Task: estimate the ML-r2SCAN result for La8InFeCo3Pt4 in P2/m.
Answer: Drude plasma frequency 2.13 eV

Task: estimate the ML-r2SCAN result for V4Rh4Ir5 in I4/m.
Answer: Drude plasma frequency 3.43 eV

Q: What does ML-r2SCAN give for Ti2Mn3Al in P63/mmc?
A: The Drude plasma frequency is 1.91 eV.

Q: What does ML-r2SCAN give for FeNi2B4RhW4 in Pmm2?
A: The Drude plasma frequency is 2.69 eV.

Q: What does ML-r2SCAN give for BaNiIn2As in P422?
A: The Drude plasma frequency is 3.18 eV.

Task: estimate the ML-r2SCAN result for Pt6AuSn in Fm-3m.
Answer: Drude plasma frequency 4.61 eV

Q: What does ML-r2SCAN give for LaMg2Ag2 in I4/mmm?
A: The Drude plasma frequency is 5.18 eV.

Task: estimate the ML-r2SCAN result for Sr2PtAu in Amm2.
Answer: Drude plasma frequency 4.06 eV

Task: estimate the ML-r2SCAN result for ScPdZn in Cmcm.
Answer: Drude plasma frequency 4.88 eV

Q: What does ML-r2SCAN give for Y4CoNi3 in Pmm2?
A: The Drude plasma frequency is 2.76 eV.

Q: What does ML-r2SCAN give for Yb2CdGe2 in P4/mbm?
A: The Drude plasma frequency is 2.65 eV.

Task: estimate the ML-r²SCAN+rVV10 result for Ba12PdBi5 in C2/m.
Answer: Drude plasma frequency 1.11 eV

Q: What does ML-r²SCAN, from the Fermi surface give for Zr5O3 in Pmc21?
A: The mean plasma frequency is 1.84 eV.

Task: estimate the ML-r2SCAN result for SrPt4Zn6 in P-6m2.
Answer: Drude plasma frequency 4.90 eV

Q: What does ML-r2SCAN give for Y2FeSn2 in C2/m?
A: The Drude plasma frequency is 1.35 eV.

Q: What does ML-r²SCAN, from the Fermi surface give for KIr2O6 in P-31m?
A: The mean plasma frequency is 0.94 eV.

Task: estimate the ML-r2SCAN result for NbNi2Pd3 in Cmmm.
Answer: Drude plasma frequency 3.31 eV

Task: estimate the ML-r2SCAN result for Au2IrSn6 in Amm2.
Answer: Drude plasma frequency 4.35 eV

Task: estimate the ML-r2SCAN result for Sc3Ni8Ag in R3m.
Answer: Drude plasma frequency 2.92 eV

Task: estimate the ML-r2SCAN result for Ca3VAg2 in Cmmm.
Answer: Drude plasma frequency 2.60 eV

Task: estimate the ML-r2SCAN result for Ni6ZnGa in P4/mmm.
Answer: Drude plasma frequency 4.93 eV

Task: estimate the ML-r2SCAN result for Ga3Fe8B21N8 in P3m1.
Answer: Drude plasma frequency 2.09 eV

Q: What does ML-r2SCAN give for La2Pd4InAl3 in P-4m2?
A: The Drude plasma frequency is 4.28 eV.

Task: estimate the ML-r2SCAN result for La5Y10Be3S12 in Imm2.
Answer: Drude plasma frequency 2.56 eV